Estimates, from a fitted model

Each compound, then its ML-estimated Debye temperature [K]
KMnSO6 is 344
intermetallic SrCdPb [#186] is 184
LaN6 is 300
SrCu₃Ru₄O₁₂ (strontium copper ruthenium oxide) is 495
Rb6GaSb3 is 134
Zn0.88Co0.12S is 337
LuRu6Ge6 is 380
intermetallic Ni₀.₂₁Pd₀.₇₉ is 302
AsPd is 240
ZrYP (zirconium yttrium phosphide) is 350
HfNbTiVYb is 198
La₂CoIr₀.₂Ti₀.₈O₆ is 419
SmGdTe is 190
Ge₂Ir₂Nb is 239
Li₃Pt₂O₄ (lithium platinum oxide) is 336
CeIr₂P₂ (cerium iridium phosphide) is 305
CaMg₂P₂ (calcium magnesium phosphide) is 470
intermetallic LaRhGa₂ is 240
intermetallic Ni₂.₀₄Mn₁.₀₇Al₀.₈₁₈₈Ga₀.₀₇₁₂ is 365
VCdSe₄ (vanadium cadmium selenide) is 180
PrCrSi (praseodymium chromium silicide) is 278
intermetallic La₀.₈Sm₀.₂ [#194] is 150
Ba3Sb2Se0.21S6.79 is 211
La0.96Eu0.04Fe4Sb12 is 308
LaSnPd3 [Pm-3m] is 203
LaCoB₂ (lanthanum cobalt boride) is 426
Fe₂SiO₅ [#58] is 596
intermetallic Nd₃.₀₇PdCd₉.₉₃ is 199
Cs₃Cu₃P₂ (cesium copper phosphide) is 161
intermetallic Al₀.₉₅₉₅Co₀.₄₉₅In₀.₀₅₀₅Ni₀.₄₉₅ is 520
O₅Se₅Si is 256
TiMoP₂ (titanium molybdenum phosphide) [#229] is 586